Q: What does ML-r2SCAN give for Mo2CuB2 (Immm)?
A: The mean linear CTE at 300 K is 6.3 10⁻⁶/K.

Task: estimate the ML-r2SCAN result for Cu alloyed with Tl (T = 450 K).
Answer: free energy change per solute atom on segregation from the bulk to grain boundaries -0.76 eV

Q: What does ML-r2SCAN with HSE06's shift give for amorphous B29Te43Se28 (remark: a learned potential made the glass; this method failed a lab check)?
A: The estimated optical band gap E_g from the Tauc plot is 1.19 eV.

Q: What does an ML model of a dielectric-dependent hybrid+SOC give for the interface of LaInO3 with K0.5Na0.5TaO3 on BiScO3(001) (remark: this method failed a lab check)?
A: The VBM of LaInO3 relative to K0.5Na0.5TaO3 is 0.19 eV.

Q: What does ML-r2SCAN+rVV10 give for P63/mmc Re(0001) on P63/mmc BN(0001) (remark: this method failed a lab check)?
A: The work of interfacial separation is 0.61 J m⁻².

Task: estimate the ML-r2SCAN with HSE06 band edges result for the CdS(10-10)/CoPt3 interface (remark: this method failed a lab check).
Answer: electron Schottky barrier 0.43 eV

Task: estimate the ML-rev-vdW-DF2 result for W3Li4Na2O6F12 (P1, no. 1).
Answer: ΔH_f -2.70 eV atom⁻¹

Q: What does ML-r2SCAN with HSE06 band edges give for an oxygen interstitial (O_i) in NaSrSiO4H (P-1, no. 2) (in the growth regime where the defect forms most readily) (remark: further charges may be stable)?
A: The ΔH_f (E_F = E_VBM + E_g/2) is 2.23 eV.

Task: estimate the ML-r2SCAN+U result for a (100)-oriented Al4CoO7 surface (Cmcm, no. 63) (from the bulk band edges).
Answer: VBM depth below vacuum 7.15 eV

Q: What does ML-r2SCAN+U give for GaZn3Ti3CeO10 (P4/m, no. 83)?
A: The ΔH_f is -2.66 eV atom⁻¹.

Q: What does ML-r2SCAN+rVV10 give for TbLa3Se2S4 (Immm, no. 71)?
A: The shear modulus is 26.3 GPa.

Q: What does ML-r2SCAN+D3 give for non-crystalline Ge0.14Sb0.15Te0.04Se0.67 (remark: a learned potential made the glass)?
A: The formation energy is -0.12 eV atom⁻¹.